# Machine-learning estimates for materials that may not exist

We ran ML-r²SCAN+rVV10 on Ti4La2Sb3N2 (Pm) and found that its ωp is 1.8 eV.